These calculated values have been blurred a little, so none is exact

Task: estimate the approximate DFT-HSE06 result for diffusion of interstitial lithium in β-Si3N4 (+1 charge state).
Answer: migration barrier along [0 0 1] 0.2 eV

Q: What does approximate DFT-r2SCAN give for diffusion of interstitial antimony in α-quartz GeO2 (+3 charge state)?
A: The migration barrier along [0 0 1] is 0.98 eV.

Task: estimate the approximate DFT-HSE06 result for Ge on Y's site next to interstitial O in cubic Y2O3 [Ia-3] (remark: Ge_Y–O_i(-1) is lower with its parts further apart).
Answer: (+1/-1) transition level above the valence band 2.45 eV

Task: estimate the approximate DFT-r2SCAN result for diffusion of interstitial indium in zinc-blende ZnTe (+3 charge state) (remark: In r2SCAN a form with the displaced host atom further from the guest, or the host further rearranged, lies up to 0.9 eV below the lowest compact form).
Answer: 3D migration energy barrier Em 0.15 eV

Q: What does approximate DFT-HSE06 give for a lanthanum substitutional on zirconium paired with a titanium substitutional on hafnium (LaZr–TiHf) in monoclinic ordered Hf0.5Zr0.5O2 [Pc, no. 7] (alloy with ordered site occupancy) (remark: the host may rearrange around La_Zr–Ti_Hf(+1); the host may rearrange around La_Zr(+2); the host may rearrange around Ti_Hf(+2))?
A: The E_bind for Fermi level at the host's own trapped hole's level (energy released on pairing) is 0.28 eV.

Q: What does approximate DFT-HSE06 give for Al on Sc's site next to interstitial H in cubic Sc2O3 [Ia-3] (remark: Al_Sc–H_i(-1) is lower with its parts further apart)?
A: The E_bind for Al(Sc)^0 + H(i)^-1 ⇌ (Al(Sc)-H(i))^-1 (energy released on pairing) is 0.12 eV.

Task: estimate the approximate DFT-HSE06 result for Al on Ti's site next to interstitial H in rutile TiO2 [P42/mnm] (remark: sensitive to the host's soft mode).
Answer: E_bind for Al(Ti)^0 + H(i)^+1 ⇌ (Al(Ti)-H(i))^+1 (energy released on pairing) -0.04 eV

Task: estimate the approximate DFT-HSE06 result for a gallium substitutional on silicon paired with potassium in an interstitial position (Ga(Si)–K(i)) in quartz (SiO2) [P3221, no. 154] (remark: the host may rearrange around Ga_Si–K_i(-2); some electrons of Ga_Si–K_i(-2) may be the host's own).
Answer: (0/-2) transition level above the valence band 7.38 eV

Q: What does approximate DFT-r2SCAN give for diffusion of the Ti(Mg)-Vac(Mg) complex in rock-salt MgO (neutral)?
A: The 3D migration energy barrier Em is 2.82 eV.

Q: What does approximate DFT-HSE06 give for a zinc substitutional on gallium paired with a phosphorus vacancy defect (ZnGa–VP) in zinc-blende GaP [F-43m, no. 216] (remark: v_P(-3) can rearrange into a lower defect; v_P can rearrange into a lower defect; a lower state of v_P(-3) may be missing)?
A: The E_bind for Fermi level at the conduction band minimum (energy released on pairing) is -0.68 eV.

Task: estimate the approximate DFT-HSE06 result for an aluminum substitutional on boron paired with a nitrogen vacancy defect (AlB–VN) in h-BN [P63/mmc, no. 194].
Answer: E_bind for Fermi level in the middle of the gap (energy released on pairing) 2.43 eV

Q: What does approximate DFT-HSE06 give for interstitial C next to interstitial C in 4H-SiC [P63mc]?
A: The (+2/+1) double donor level above the valence band is 0.17 eV.